Hf1 Pb1 Se3 (space group Pnma, No. 62) by ML-r2SCAN+rVV10 => estimated least direct gap with spin-orbit coupling 1.1 eV
Ag2 Cu1 O6 P1 (space group C2/m, No. 12) by ML-HSE06 => estimated band gap with spin-orbit coupling 1.2 eV
Cl12 K5 Mn3 (space group P3m1, No. 156) by ML-r2SCAN => mean field temperature 125 K
Ge1 O6 Rb2 U1 (space group P-42m, No. 111) by ML-r2SCAN shifted to the HSE06 gap => estimated onset above band gap 0.31 eV
Ag1 Ca1 F6 (space group P-1, No. 2) by ML-r2SCAN => volume 13 Å³ per atom
Al1 Hf1 K1 N4 Si1 (space group P2_1/m, No. 11) by ML-r2SCAN+rVV10 shifted to the HSE06 gap => onset of direct absorption at 1 per μm 4.1 eV
Ag1 Ba1 Cr1 Te3 (space group P2_1/m, No. 11) by ML-r2SCAN+rVV10 => elastic constant (C13) 30 GPa
Ba2PdSi3 (space group Imm2) by ML-r2SCAN => elastic constant (C13) 40 GPa